Source of all values: a machine-learned model estimating the named method's output, not calculations or measurements. Some random noise has been added.

Checked the estimated HSE06 cumulative binding energy for the vacancy-centred Be2AlV cluster in silicon (remark: all defects neutral) and got about 4.1 eV.
Modelling the NV cluster in germanium after capturing the Nb interstitial with estimated HSE06, one finds that the interstitial binding energy (relative to the existing neutral cluster and a distant neutral interstitial, positive if bound) is 4.44 eV.
The estimated HSE06 binding energy (cost of moving the two defects far apart, all species neutral) for one Pd atom in an interstitial position adjacent to one Br atom in place of a host Si atom in SiGe (F-43m) is 1.58 eV.
Result for Sn on a host lattice site adjacent to the Nb interstitial in Si (Fd-3m), estimated HSE06 level, pairing energy (isolated neutral defects minus neutral pair, positive if bound): about 0.06 eV.
According to estimated HSE06, the defect binding energy (pair and separate parts all uncharged, positive means bound) for a single Co atom replacing Si next to Al at an interstitial site in SiGe (F-43m) equals 2.4 eV.
Using estimated HSE06, we find that the trapping energy (energy released when the neutral cluster binds one more neutral interstitial) for an interstitial Ta atom added to the P3V cluster in Ge is about 3.3 eV.
For a single Zn atom replacing Ge and a single Bi atom replacing Ge in adjacent positions in the SiGe, ordered as zinc blende (the real alloy is random) lattice, we find the estimated HSE06 binding energy (cost of moving the two defects far apart, all species neutral) to be 1.32 eV.
According to estimated HSE06, the pair dissociation energy (energy needed to split the neutral pair into isolated neutral defects) for Si with a single Fe interstitial sitting right next to interstitial Ni equals 0.87 eV.
Here the binding energy (separated minus paired, all defects neutral) for Co occupying one Si site and the Sb-on-Si substitution side by side in SiGe, ordered as zinc blende (the real alloy is random) is given by estimated HSE06 as about 1.5 eV.
Estimated HSE06 predicts the defect binding energy (pair and separate parts all uncharged, positive means bound) for the centre in silicon resulting from the capture of the Nb interstitial by a vacancy to be 2.6 eV.
In the case of a single Pd interstitial directly beside F substituting for Ge in SiGe (F-43m), the complex binding energy (sum of the two neutral formation energies minus that of the neutral pair) from estimated HSE06 is 3.0 eV.
For a system consisting of a complex of one vacancy and two C and two S on adjoining lattice sites in silicon, the estimated HSE06 total binding energy (neutral cluster relative to all its separate neutral parts, positive if bound) is about 7.06 eV.
Based on estimated HSE06, the overall binding energy for the BBi2V cluster in silicon (remark: all defects neutral) is estimated at about 4.3 eV.
The neutral-pair binding energy for a complex of substitutional Zr and an extra Co atom between lattice sites at nearest-neighbour separation in Si (Fd-3m), according to estimated HSE06, is 1.7 eV.
Checked the estimated HSE06 association energy (energy released on pairing, with all species neutral) for one Sn atom in place of a host Si atom adjacent to Ag substituting for Si in Si (Fd-3m) and got 0.2 eV.
Estimated HSE06 puts the overall binding energy for a monovacancy with three Zn and one N substituted in its first shell in Ge (Fd-3m) (remark: all defects neutral) at 4.4 eV.
